# Properties predicted by machine learning for materials that may not exist

When Ni(GeO)2(AsO4)2·4H2O (I4/m) is calculated with ML-r2SCAN+U and HSE06, the static dielectric constant is 6.30.

We ran ML-r2SCAN and r2SCAN+rVV10 on Cs2Se4Si (C2/m, No. 12) and found that its static dielectric constant is 6.7.

When BiCuO2 (C2/c, No. 15) is calculated with ML-PBEsol+U, the static dielectric constant is 16.3.

We ran ML-DFT (r2SCAN) on O10SbTeY3 (Cmcm, No. 63) and found that its static dielectric constant is 14.7.